Calculated results with some random noise added

The Ti–O complex (Ti(Hf)–O(i)) in baddeleyite-type HfO2 was studied in approximate HSE06, where its binding energy E_b (Ti(Hf) (q = 0) + O(i) (q = +1) -> (Ti(Hf)–O(i)) (q = +1), isolated defects minus complex) equals 0.55 eV.

Within approximate HSE06, the W–H complex (W(In)–H(i)) in InGaZnO4 [P2/m, no. 10] (ordered alloy) (remark: W_In–H_i(+4) may not be converged; W_In(+3) may not be converged) is found to have a binding energy E_b (W(In) (q = +3) + H(i) (q = +1) -> (W(In)–H(i)) (q = +4), isolated defects minus complex) of -0.7 eV.